Estimates for ideal, clean interfaces

Formula & Theory & Remark & Work of separation [J/m²] \\
\hline
zinc aluminate (001) with a platinum(001) overlayer & ML-estimated r2SCAN+rVV10 & this method failed a lab check: a work of adhesion's change between two substrates & 1.6 \\
titanium digermanide (111)/tin selenide (111) [Cmcm] junction & ML-estimated r2SCAN+rVV10 & this method failed a lab check: work of separation & 0.8 \\
palladium(111)/InGaAs2(100) [zincblende (110)] junction & ML-estimated r2SCAN+rVV10 & this method failed a lab check: work of separation & 2.4 \\
InGaSb2(001) [zincblende (100)]/sodium chloride (100) junction & ML-estimated r2SCAN+rVV10 & - & 0.2 \\
Fm-3m LiH(100) on P21/c Ag2SiS3(001) & ML-estimated r2SCAN+rVV10 & - & 0.5 \\
Re-terminated rhenium diboride (0001) with a calcium(001) overlayer & ML-estimated r2SCAN+rVV10 & this method has passed no lab check, and failed one on pairs that react & 2.3 \\
PdGa(111)/tellurium(10-10) junction & ML-estimated r2SCAN+rVV10 & this method failed a lab check: work of separation & 1.5 \\
P6/mmm YbSi2(10-11) on Pm-3m PbTiO3(110) & ML-estimated r2SCAN+rVV10 & this method failed a lab check: work of separation & 1.7 \\
tetragonal lead titanate (100)/thorium tetrachloride (100) junction & ML-estimated r2SCAN+rVV10 & - & 0.2 \\
TiGa3(112)/LaCuO3(11-20) junction & ML-estimated r2SCAN+rVV10 & - & 3.5 \\
Ti2AlN(0001)/sodium(111) junction & ML-estimated r2SCAN+rVV10 & - & 1.6 \\
bismuth oxyfluoride (001)/Sr4P2O(101) junction & ML-estimated r2SCAN+rVV10 & - & 0.9 \\
lanthanum monosulfide (100)/Ti8C5(01-12) junction & ML-estimated r2SCAN+rVV10 & - & 1.6 \\
Sc3InN(110)/zirconium silicate (100) junction & ML-estimated r2SCAN+rVV10 & this method failed a lab check: work of separation & 1.5 \\
lead chloride (001)/magnesium telluride (10-10) junction & ML-estimated r2SCAN+rVV10 & - & 0.7 \\
NbRh3(111)/ruthenium diboride (100) junction & ML-estimated r2SCAN+rVV10 & - & 4.6 \\